compound, symmetry, case, theory, depth of the deepest CTL from the closest band edge [eV]
BeCN2, I-4m2, Ag_i, "ML-r²SCAN, against HSE06's band edges", 1.65
ordered Mg0.5Cd0.5Te, P-4m2, P_Te, "ML-r²SCAN+rVV10, against HSE06's band edges", 0.51
BaTe2O6, Cmcm, P_Te, "ML-r²SCAN, against HSE06's band edges", 1.31
CaAl2O4-II, -, P_O, "ML-r²SCAN, against HSE06's band edges", 2.79
ZnBeS2, R3m, P_S, "ML-r²SCAN, against HSE06's band edges", 1.07
InAlS3, P6_1, Mg_Al, "ML-r²SCAN, against HSE06's band edges", 1.00
Zn2InAsN4, P-1, Mg_In, "ML-r²SCAN, against HSE06's band edges", 0.392
BaTi5O11, P2_1/c, Na_i, "ML-r²SCAN, against HSE06's band edges", 0.431